Estimates for ideal, clean interfaces

At the surrogate r²SCAN+rVV10 level, tetragonal CuAl2(110) on a cubic TiRe(100) substrate shows a work of separation of 5.05 J/m².
At the surrogate r²SCAN+rVV10 level, tetragonal TaP(001) on a hexagonal YB2(10-10) substrate shows a work of separation of 6.56 J/m².
At the surrogate r²SCAN+rVV10 level, orthorhombic SrNbO3(010) on an orthorhombic Rb2Se3(010) substrate (remark: this method failed a lab check: work of separation) shows a work of separation of 1.12 J/m².
According to surrogate r²SCAN+rVV10, cubic Ta(111) on a tetragonal RuO2(100) substrate has a work of separation of 6 J/m².